Estimated by a model fitted to DFT

ML-estimated HSE06 hybrid DFT predicts that the (C$_\text{N}$–Na$_\text{i}$) defect complex in gallium mononitride has a pairing energy for Fermi energy at the valence band edge (> 0 is attractive) of -0.13 eV. ML-HSE06 hybrid DFT gives the (Al$_\text{Si}$–O$_\text{i}$) defect complex in β-trisilicon tetranitride (remark: shallow levels aren't counted) a (1-/3-) CTL above the VBM of 3.07 eV.